compound	symmetry	case	method	remark	result
R-3m AgScO2(01-12) on F-43m AlSb(110)	-	-	ML-r²SCAN+rVV10 with HSE06 band edges	-	valence-band offset (AgScO₂ minus AlSb) -2.14 eV
film of tetragonal CuAu (001) on trigonal BaMg₂P₂ (10-11)	-	-	ML-r²SCAN+rVV10	this method failed a lab check	work of separation 1.50 J m-2
IrSi₃P₂	P1	absolute temperature 300 K	ML-r2SCAN	-	isotopically pure lattice thermal conductivity 26.5 W/m·K
Zn₃HgTe₄	Pmn2₁	zinc-site aluminum (Al_Zn)	ML-HSE06	further charges may be stable	(+/0) defect level above the top of the valence band 1.62 eV
crystalline AuTc in contact with a-ZrO₂	-	-	ML-r2SCAN	a learned potential made the glass; this method failed a lab check	WF_eff 4.49 eV
Ti3Si4	P2/m	-	ML-r2SCAN	-	bulk modulus 140 GPa
InGa₃N₄	Cm	-	ML-r2SCAN	-	orientation-averaged linear expansion coefficient α(300 K) 4.0 ×10⁻⁶ K⁻¹
MgKCsGeTe₄	C2	-	ML-r2SCAN	-	r2SCAN electronic dielectric constant 5.22
TiScSr₃O₇	I4mm	neutral oxygen vacancy (V_O), at the O-rich extreme	ML-r²SCAN+U	-	ΔE_f -0.34 eV
Ba6InGa3N8	P21	at 300 K	ML-r2SCAN	-	isotopically pure lattice thermal conductivity 1.47 W/m·K
amorphous SiO₂/HfO₂ interface modified by an oxide layer of 75 at.% Ga and 25 at.% Ca on a cation basis	-	-	ML-r2SCAN	a learned potential made the glass; this method failed a lab check; the HfO2 is largely crystalline	ΔV_T -0.215 V
NiAl (110)/anti-CdI2-type Ta₂C (01−11)	-	-	ML-r²SCAN+rVV10	this method failed a lab check	work of separation 3.32 J m-2